Estimated by a model fitted to DFT

At the surrogate r2SCAN+rVV10 level, Pm-3n Nb3Sn(100) on Fm-3m Co2FeGa(100) shows a work of separation of 4.09 J/m².
According to surrogate r2SCAN+rVV10, cubic AcH$_{2}$(110) on top of hexagonal Nb$_{3}$S$_{4}$(10$\bar{1}$0) has a work of separation of 1.4 J/m².
According to surrogate r2SCAN+rVV10, rhombohedral SrZrN$_{2}$(10$\bar{1}$4) on top of tetragonal BaS$_{3}$(001) has a work of separation of 0.87 J/m².
At the surrogate r2SCAN+rVV10 level, P4/nmm LaOBr(001) on Fm-3m CsH(100) shows a work of separation of 0.19 J/m².